Estimated by a model fitted to DFT

- SrHg(111) [Pm-3m] grown on SnO2(101) [P42/mnm]: ML-r2SCAN+rVV10 (remark: this method failed a lab check: work of separation) W_sep 2 J m⁻²
- Fm-3m Cu(110) on Pnma Sr3SiO(100): ML-r2SCAN+rVV10 (remark: this method failed a lab check: work of separation) W_sep 1.5 J m⁻²
- Fe3Al(100) [Fm-3m] grown on Sr2TiO4(001) [I4/mmm]: ML-r2SCAN+rVV10 (remark: this method failed a lab check: work of separation) W_sep 1.5 J m⁻²
- Ta(110) [Im-3m] grown on ScNi2(111) [Fd-3m]: ML-r2SCAN+rVV10 W_sep 4.9 J m⁻²
- ErMg(110) [Pm-3m] grown on Mg(10-10) [P63/mmc]: ML-r2SCAN+rVV10 W_sep 1.8 J m⁻²
- CuS2(110) [Pa-3] grown on KTaO3(110) [Pm-3m]: ML-r2SCAN+rVV10 (remark: this method failed a lab check: work of separation) W_sep 1 J m⁻²
- Fe(100) [Im-3m] grown on RuTe2(100) [Pa-3]: ML-r2SCAN+rVV10 (remark: this method failed a lab check: work of separation) W_sep 2 J m⁻²
- Fm-3m Co2FeSi(100) on P-4m2 AlGaAs2(112) [zincblende (110)]: ML-r2SCAN+rVV10 (remark: this method failed a lab check: work of separation) W_sep 2.2 J m⁻²
- Au(111) [Fm-3m] grown on MnPt(110) [P4/mmm]: ML-r2SCAN+rVV10 W_sep 2.9 J m⁻²
- ZrO2(210) (polar orthorhombic hafnia type)–Al3Sc(111) interface: ML-r2SCAN+rVV10 (remark: this method failed a lab check: a work of adhesion's change between two substrates) W_sep 1.4 J m⁻²
- Sm(0001) [P63/mmc] grown on Ba5Ta4O15(0001) [P-3m1]: ML-r2SCAN+rVV10 (remark: this method failed a lab check: work of separation) W_sep 1.5 J m⁻²
- P213 PtAl(110) on I4/mmm VNi3(112): ML-r2SCAN+rVV10 W_sep 3.7 J m⁻²
- Pt2Si3(0001) [P63/mmc] grown on Ti4O5(001) [I4/m]: ML-r2SCAN+rVV10 W_sep 2.1 J m⁻²
- Cu2SnTe3(010) [Imm2] grown on Gd3Ga5O12(110) [Ia-3d]: ML-r2SCAN+rVV10 (remark: this method failed a lab check: work of separation) W_sep 0.7 J m⁻²
- PbTe(111) [Fm-3m] grown on Pb2OClF(111) [Cmme]: ML-r2SCAN+rVV10 W_sep 0.3 J m⁻²
- GaS(0001) [P63/mmc] grown on Ag2SeO4(001) [Fddd]: ML-r2SCAN+rVV10 W_sep 0.4 J m⁻²
- Ta(110) [Im-3m] grown on YNi2(100) [Fd-3m]: ML-r2SCAN+rVV10 W_sep 3.8 J m⁻²
- SmRh(111) [Pm-3m] grown on Ga2O3(0001) [R-3c]: ML-r2SCAN+rVV10 (remark: this method failed a lab check: work of separation) W_sep 3.3 J m⁻²
- MnGa(001) [P4/mmm] grown on CaZrO3(001) [Pnma]: ML-r2SCAN+rVV10 (remark: this method failed a lab check: work of separation) W_sep 1.7 J m⁻²
- wurtzite-structured ZnO(10−10)–Tl(0001) interface: ML-r2SCAN+rVV10 (remark: this method failed a lab check: a work of adhesion's change between two substrates) W_sep 0.8 J m⁻²
- Mo5Si3(101) [I4/mcm] grown on SnWO4(010) [Pnna]: ML-r2SCAN+rVV10 (remark: this method failed a lab check: work of separation) W_sep 1.8 J m⁻²
- orthorhombic perovskite-structured CaTiO3(001)–TiN(001) interface: ML-r2SCAN+rVV10 (remark: this method failed a lab check: a work of adhesion's change between two substrates) W_sep 1.3 J m⁻²
- TaP(001) [I41md] grown on Hf2Te(001) [C2/m]: ML-r2SCAN+rVV10 W_sep 2.6 J m⁻²
- Ag(110) [Fm-3m] grown on TaSi2(10-10) [P6422]: ML-r2SCAN+rVV10 W_sep 2.3 J m⁻²
- TiSi-terminated Mn5Si3-structured Ti5Si3(10−11)–Ti(0001) interface: ML-r2SCAN+rVV10 (remark: this method has passed no lab check, and failed one on pairs that react) W_sep 4 J m⁻²
- Pnma Ni2Si(001) on Fm-3m Na2Te(111): ML-r2SCAN+rVV10 (remark: this method failed a lab check: work of separation) W_sep 0.8 J m⁻²
- Fm-3m Pd(111) on I4/mmm In(001): ML-r2SCAN+rVV10 W_sep 3.1 J m⁻²
- Fm-3m Co2FeAl(110) on Cmcm HfSi2(010): ML-r2SCAN+rVV10 W_sep 3.9 J m⁻²
- Cmcm Zr3AlN(021) on P-6m2 NbN(10-10): ML-r2SCAN+rVV10 W_sep 3.8 J m⁻²
- P21212 Pd7Se4(110) on Cmc21 HfGeTe4(010): ML-r2SCAN+rVV10 (remark: this method failed a lab check: work of separation) W_sep 0.8 J m⁻²
- Mo2N(001) [I41/amd] grown on Hf2Si(001) [I4/mcm]: ML-r2SCAN+rVV10 W_sep 4.4 J m⁻²
- ZrSi2(001) [Cmcm] grown on Ba2Nb5O9(001) [P4/mmm]: ML-r2SCAN+rVV10 W_sep 1.3 J m⁻²